Rough figures, taken from calculations and perturbed at random.

In approximate r²SCAN+rVV10, the ideal work of separation (W_sep) associated with Fm-3m CaSe(100) on Fm-3m LiI(100) is 0.82 J m-2.
[approximate DFT-r2SCAN] The complex binding energy for La_Al^+2 + Si_Al^+1 ⇌ (La_Al-Si_Al)^+3 (energy released on pairing) for La on Al's site next to Si on Al's site in α-Al2O3 (R-3c) is -0.28 eV.
At the approximate r²SCAN with HSE06 band edges level, the Schottky barrier Φ_n for YAg on GaN (10-10) (remark: this method failed its lab check) is about 1.1 eV.
For Ni (111)/single-layer SnSe (remark: the sheet didn't stay whole), approximate r²SCAN+rVV10 gives the unrelaxed W_sep as about 1.99 J m-2.
If you need the segregation energy at the most favorable site for Co alloyed with Pt (T = 900 K), approximate DFT-r2SCAN gives -1.27 eV.
Using approximate DFT-r2SCAN, we find that the migration barrier in the (0 0 1) plane for K diffusing interstitially in tetragonal tin(II) oxide (q=+1) is about 0.47 eV.
If approximate r²SCAN+rVV10 is used for Mg3Sb2 (10-11) [P-3m1] deposited on BN (0001) [P6_3/mmc], the resulting ideal work of separation (W_sep) is about 0.2 J m-2.
Next is a substitutional tin impurity at the Si0.5Ge0.5/amorphous Ti0.62(Si,Ge)0.38 junction (sample 3, atomic plane 1, germanium site 3, adjacent to 3 titanium, 1 germanium and 2 silicon atoms), where approximate HSE06 (VASP, unrelaxed) puts the shift in the Schottky barrier for electrons at 0.06 eV.
Based on approximate DFT-HSE06, the energy barrier for three-dimensional migration for Ti migration by the interstitial mechanism in InP (F-43m, zinc-blende, charge +4) is estimated at 2.13 eV.
The entry for the β-Ga0.75Al1.25O3/β-Al1.5In0.25Ga0.25O3 heterojunction on β-Al1.25Ga0.75O3(010) records the approximate dielectric-dependent hybrid+SOC barrier height for electrons going from the first layer to the second layer as -0.42 eV.
Entry for Al diffusing interstitially in germanium (q=+1): approximate DFT-r2SCAN energy barrier for three-dimensional migration = 0.8 eV.
If you need the barrier height for electrons going from the first layer to the second layer for the β-Ga2O3/β-In0.25Al0.75GaO3 heterojunction on β-Al0.75In0.25GaO3(001), approximate dielectric-dependent hybrid+SOC gives about 0.40 eV.
The short answer is that the approximate r²SCAN+rVV10 with HSE06 band edges barrier height for electrons going from the substrate to the film for R-3m KPrS2(0001) on I41/amd LuVO4(100) (remark: 4f levels left out) is about 1.93 eV.
Approximate r²SCAN+rVV10 predicts the ideal work of separation (W_sep) for Cs2PtC2 (10-10) [P-3m1] deposited on LaScO3 (100) [Pnma] to be 0.35 J m-2.
For Ga diffusing interstitially in zinc telluride (q=+1), approximate DFT-HSE06 gives the energy barrier for three-dimensional migration as 1.3 eV.
The short answer is that the approximate DFT-HSE06 complex binding energy for neutral defects (energy released on pairing) for C on Ge's site next to Si on Ge's site in diamond-cubic Ge (Fd-3m) is 0.1 eV.
The rigid work of separation that approximate DFT-r2SCAN assigns to a film of CuPt on a-Al2O3 (remark: a learned potential made the glass) is about 1.5 J m-2.
With exchange and correlation described by approximate r²SCAN+rVV10 with HSE06 band edges, the barrier height for holes going from the film to the substrate for the ScAlN2 (010) [Pmc2_1] [wurtzite (10-10)]/CsCl (110) [Pm-3m] heterojunction is 4.15 eV.
